Estimated by a model fitted to DFT

formula, functional, remark, result
gallium (010)/yttrium phosphate (100) interface, surrogate r²SCAN+rVV10, this method failed a lab check: a work of adhesion's change between two substrates, ideal work of separation (W_sep) 0.42 J/m^2
Fm-3m LaTe(100) on Pm-3m Ca3PN(100), surrogate r²SCAN+rVV10, this method failed a lab check: work of separation, separation work 1.36 J/m^2
Fm3̄m PtIn₂ (110)/Fm3̄m indium monotelluride (100) stack, surrogate r²SCAN+rVV10, -, separation work 0.98 J/m^2
R3̄m RbHoS₂ (101̄4)/I4̄2d silver indium selenide (110) stack, surrogate r²SCAN+rVV10, -, separation work 0.51 J/m^2
P6₃22 nickel nitride (112̄1)/P6₃mc lead iodide (0001) stack, surrogate r²SCAN+rVV10, this method failed a lab check: work of separation, separation work 0.68 J/m^2
P4/mmm Ba₂Nb₅O₉ (001)/I4/mcm KInTe₂ (110) stack, surrogate r²SCAN+rVV10, this method failed a lab check: work of separation, separation work 0.76 J/m^2
P63/mmc Ti(0001) on Imm2 Cu2GeTe3(101), surrogate r²SCAN+rVV10, -, separation work 2.61 J/m^2
Pnma scandium aluminate (100)/Ia3̄ indium oxide (110) stack, surrogate r²SCAN+rVV10, -, separation work 2 J/m^2
P6/mmm ThNi₂ (101̄0)/F4̄3m indium antimonide (110) stack, surrogate r²SCAN+rVV10, this method failed a lab check: work of separation, separation work 2.67 J/m^2
P63/mmc RhTe(10-10) on P4/mbm V3B2(100), surrogate r²SCAN+rVV10, -, separation work 3.24 J/m^2
Co(0001) on Al-ended Ta2AlC(0001) (211 MAX structure), surrogate r²SCAN+rVV10, "this method has passed no lab check, and failed one on pairs that react", ideal work of separation (W_sep) 3.9 J/m^2
Pm-3m Rb3AuO(110) on Pbca ZnAs(010), surrogate r²SCAN+rVV10, -, separation work 0.51 J/m^2
Pm3̄m TbHg (100)/I4̄ Zr₃Te (100) stack, surrogate r²SCAN+rVV10, -, separation work 2.54 J/m^2
I4₁md tantalum arsenide (101)/I4/mmm molybdenum disilicide (001) stack, surrogate r²SCAN+rVV10, -, separation work 2.82 J/m^2
Pmn21 Cu3PSe4(010) on P-3m1 Nd2O3(0001), surrogate r²SCAN+rVV10, -, separation work 0.65 J/m^2
Im3̄m tantalum (110)/R3̄c Zr₃O (0001) stack, surrogate r²SCAN+rVV10, -, separation work 4.6 J/m^2
Fm3̄m Co₂FeAl (100)/Cmcm BaPd (010) stack, surrogate r²SCAN+rVV10, -, separation work 1.88 J/m^2
silver (111)/Si-terminated titanium silicon carbide (0001) interface, surrogate r²SCAN+rVV10, "this method has passed no lab check, and failed one on pairs that react", ideal work of separation (W_sep) 2.19 J/m^2
Fm3̄m hafnium carbide (100)/Fm3̄m holmium monotelluride (100) stack, surrogate r²SCAN+rVV10, -, separation work 1.13 J/m^2
P4/nmm zirconium silicon sulfide (001)/I4₁/a zirconium germanate (001) stack, surrogate r²SCAN+rVV10, this method failed a lab check: work of separation, separation work 1.26 J/m^2
P4₂/nmc hafnium oxide (100)/P6/mmm lithium nitride (101̄0) stack, surrogate r²SCAN+rVV10, -, separation work 1.83 J/m^2
C2/m Pt₃Si (110)/Fm3̄m Co₂FeAl (100) stack, surrogate r²SCAN+rVV10, -, separation work 3.98 J/m^2
Pm-3m YMg(110) on Fd-3m ZrMo2(110), surrogate r²SCAN+rVV10, -, separation work 3.27 J/m^2
Im3̄m potassium (110)/R3̄ Mo₃Te₄ (101̄1) stack, surrogate r²SCAN+rVV10, -, separation work 1.17 J/m^2